Machine-learning estimates for real and hypothetical materials (not calculations)

We ran ML-r2SCAN on triclinic LiBi(SeO₄)₂ in P-1 and found that its CBM effective mass is 0.9 m_e.
When hexagonal BiCu₂Te₂ in P-62m is calculated with ML-r2SCAN+rVV10, the bulk modulus B_0 is 58 GPa.
When amorphous Si73Ta27 oxide is calculated with ML-HSE06 (remark: a learned potential made the glass), the estimated bandgap energy with band tails included is 5.4 eV.
When Ba₀.₆₆Al₀.₃₄O₀.₆₉N₀.₃₂ glass is calculated with ML-r2SCAN+rVV10 (remark: a learned potential made the glass), the mass density ρ_m is 4.9 g/cm³.
When orthorhombic Y₃ZnGe in Cmcm is calculated with ML-r2SCAN, the bulk modulus B_0 is 64 GPa.
When Cs on Sr's site in Sr3BN3 in P4/mmm is calculated with ML-r2SCAN with HSE06 band edges (remark: further charges may be stable), the acceptor ionization energy (−1/0) is 0.2 eV.
When a dilute Y dopant in body-centered cubic Pd is calculated with ML-r2SCAN, the enthalpy of solution from the pure element is -3.5 eV.
We ran ML-r2SCAN+rVV10 on bilayer Ga2Ge2O5(OH)4 (group 1) (remark: this method failed a lab check) and found that its interlayer separation energy is 0.42 J/m^2.
We ran ML-r2SCAN+rVV10 on GaS3Cl10 in I4/m and found that its α_V/3 at 300 K is 30 10⁻⁶/K.
We ran ML-r2SCAN on orthorhombic Mn₃Pd₂ in Pmmm and found that its estimated energy gap is 0.0 eV.
When Si_Mg in monoclinic Ba₂MgSi₂O₇ (at the allowed chemical potentials that minimize its formation energy) is calculated with ML-r2SCAN with HSE06 band edges (remark: further charges may be stable), the formation energy ΔE_f with the Fermi level at the center of the bandgap is -0.8 eV.
When SrCaCdAs2 in P2/m is calculated with ML-r2SCAN, the optical dielectric constant calculated with r2SCAN is 9.